Formula, Space group, System, Functional, Remark, Result
a-HfSiO4 with an Y3Nb overlayer, -, -, ML-r2SCAN meta-GGA, a learned potential made the glass, work of separation with slabs frozen at the interface geometry 3.18 J/m^2
U(C2O4)2·2H2O, #15, -, ML-r2SCAN+rVV10, -, enthalpy of formation -1.53 eV atom⁻¹
Ca8Cu2Al, #12, -, ML-r2SCAN meta-GGA, -, ħω_p 2.42 eV
Sc2V3GaO12, #31, -, ML-r2SCAN meta-GGA, -, ε∞ (r2SCAN) 4.22
Y2TiAs5, #38, -, ML-DFT (PBEsol), -, resistivity ρ at 300 K 33.9 μΩ·cm
Zn24.7Ga20.2O55.1 glass, -, -, ML-r2SCAN+rVV10, a learned potential made the glass, E-modulus 95 GPa
Sc8Ga2Sb, #12, -, ML-r2SCAN meta-GGA, -, ħω_p 1.46 eV
TaZnCuRu, #123, -, ML-r2SCAN meta-GGA, -, enthalpy of formation -0.17 eV atom⁻¹
Suzuki phase Na6CdCl8, -, gold incorporated on the chlorine sublattice (Au_Cl), ML-HSE06 hybrid DFT, further charges may be stable, (-1/0) defect level above the top of the valence band 4.02 eV
BaCu2Se2, Pnma, Br on Se's site, ML-HSE06 hybrid DFT, further charges may be stable, (0/+1) defect level above the top of the valence band 1.69 eV
Sn3SbAs2, #164, -, ML-r2SCAN+rVV10, -, B0 69 GPa
ErInGeO4, #63, -, ML-HSE06 hybrid DFT, 4f levels left out, estimated bandgap 2.14 eV
"SrZn2As2(0001) [P-3m1]/Rb2O(111) [Fm-3m], coincidence cell 2", -, -, ML-r2SCAN+rVV10 with HSE06 band edges, -, hole barrier from SrZn2As2 into Rb2O -0.25 eV
LiAsF6 (lithium hexafluoroarsenate), #148, "germanium incorporated on the arsenic sublattice (Ge_As), in the growth that favours it most", ML-r2SCAN with HSE06 band edges, further charges may be stable, formation energy with the Fermi level at midgap 0.03 eV
Ti3Ga/AlN(10-10) Schottky contact, -, -, ML-r2SCAN with HSE06 band edges, this method failed a lab check, Schottky barrier to the conduction band 2.28 eV
Zn17.1Ta15.6Al4.5O62.8 glass, -, -, ML-r2SCAN+rVV10, a learned potential made the glass, E-modulus 96 GPa
Hf23.6Zn10.9Bi3O62.5 glass, -, -, ML-r2SCAN+rVV10, a learned potential made the glass, ρ 8.68 g/cc
Ti6AlP2, #189, -, ML-r2SCAN meta-GGA, -, G 85 GPa
Mg3Ni20B6, #225, "interchange of one Mg atom and one Ni atom, charge: 0", ML-r2SCAN meta-GGA, -, formation energy of a close antisite pair 0.86 eV
YPd9Sn2, #123, -, ML-r2SCAN meta-GGA, -, ħω_p 3.02 eV
Cs2ReH9, P-62m, -, ML-HSE06 hybrid DFT, -, estimated bandgap 6.14 eV
Ta12ZnIn2O24, #2, -, ML-r2SCAN+U and HSE06, -, static εr 25.1
Mg(0001) [P63/mmc] on AgGaSe2(101) [I-42d], -, -, ML-r2SCAN+rVV10 with HSE06 band edges, this method failed a lab check, Schottky barrier to the conduction band 0.12 eV
"germanium-antimony-tellurium-selenium glass (9 at.% Ge, 4 at.% Sb, 1 at.% Te and 86 at.% Se)", -, -, ML-r2SCAN meta-GGA, a learned potential made the glass, DC dielectric constant 9.4
Mg2Y/β-Ga2O3(-201) Schottky contact, -, -, ML-r2SCAN with HSE06 band edges, this method failed a lab check, Schottky barrier to the conduction band -0.30 eV
Sr4Mn15P6Se2I16, #160, -, ML-r2SCAN meta-GGA, -, ε∞ (r2SCAN) 5.34
SiC (silicon carbide), #160, lithium interstitial (Li_i), ML-r2SCAN with HSE06 band edges, further charges may be stable, (0/+1) defect level above the top of the valence band 2.75 eV
La2BiN, #194, -, ML-r2SCAN meta-GGA, -, plasma energy ħω_p (r2SCAN) 1.98 eV
(001)-oriented Mg6SbPN2 surface, #123, -, ML-r2SCAN meta-GGA, -, ionization energy 4.46 eV
K4ZnW3O12, #19, -, ML-HSE06 hybrid DFT, -, enthalpy of formation -2.13 eV atom⁻¹
ZnS(110) [F-43m] covered by TeO2(110) [P41212], -, -, ML-r2SCAN+rVV10, this method failed a lab check, W_sep 0.50 J/m^2
Hf2ZrTi2Ge5, #65, -, ML-r2SCAN meta-GGA, -, B0 133 GPa